Machine-learning estimates, not calculations

* zinc hexafluorostannate (01-12) with a Zr3O(0001) overlayer: ML-estimated r²SCAN+rVV10 (remark: this method failed a lab check: work of separation) work per unit area to separate the interface into two free surfaces 3.97 J/m2
* CaIr2P2(0001) with a MgAl2C2(0001) overlayer: ML-estimated r²SCAN+rVV10 work per unit area to separate the interface into two free surfaces 1.85 J/m2
* silver aluminum telluride (103) with a CdZnTe2(100) [zincblende (110)] overlayer: ML-estimated r²SCAN+rVV10 work per unit area to separate the interface into two free surfaces 0.4 J/m2
* Cu3Au(111) on C-terminated Ti3AlC(001): ML-estimated r²SCAN+rVV10 (remark: this method has passed no lab check, and failed one on pairs that react) reversible work per unit area to separate the interface into two free surfaces 2.81 J/m2
* I41md NbAs(001) on Immm LiC(011): ML-estimated r²SCAN+rVV10 (remark: this method failed a lab check: work of separation) work per unit area to separate the interface into two free surfaces 2.14 J/m2
* V3S(110) with a LaPb3(100) overlayer: ML-estimated r²SCAN+rVV10 work per unit area to separate the interface into two free surfaces 1.69 J/m2
* YCuO2(10-10) with a LaNi2(100) overlayer: ML-estimated r²SCAN+rVV10 (remark: this method failed a lab check: work of separation) work per unit area to separate the interface into two free surfaces 1.5 J/m2
* aluminum arsenide (110) with a lithium oxide (111) overlayer: ML-estimated r²SCAN+rVV10 work per unit area to separate the interface into two free surfaces 0.31 J/m2
* thallium(0001) on B-terminated magnesium diboride (0001): ML-estimated r²SCAN+rVV10 (remark: this method has passed no lab check, and failed one on pairs that react) reversible work per unit area to separate the interface into two free surfaces 1.94 J/m2
* NaTmS2(10-14) with a tungsten disilicide (101) overlayer: ML-estimated r²SCAN+rVV10 (remark: this method failed a lab check: work of separation) work per unit area to separate the interface into two free surfaces 0.95 J/m2
* palladium monogermanide (011) with an iridium oxide (101) overlayer: ML-estimated r²SCAN+rVV10 work per unit area to separate the interface into two free surfaces 1.88 J/m2
* indium tantalate (110) with a thorium mononitride (100) overlayer: ML-estimated r²SCAN+rVV10 (remark: this method failed a lab check: work of separation) work per unit area to separate the interface into two free surfaces 2.8 J/m2